These calculated values have been blurred a little, so none is exact

c-silicon, Sn–C defect pair (Sn_Si–Cᵢ) by approximate DFT-HSE06 -> (1-/0) charge transition level above the VBM 1.05 eV
C [Fd-3m], interstitial C next to interstitial H by approximate DFT-HSE06 -> E_bind for E_F = E_v + E_g/2 (> 0 is attractive) 3.75 eV
MgO [Fm-3m], Li on Mg's site by approximate DFT-HSE06 -> (1-/0) charge transition level above the VBM 0.25 eV
beta-silicon nitride, Ge–P defect pair (Ge_Si–P_Si) by approximate DFT-HSE06 (remark: Ge_Si–P_Si(-3) has rearranged away from the named sites; some electrons of Ge_Si–P_Si(-3) may be the host's own) -> (3-/1-) charge transition level above the VBM 4.89 eV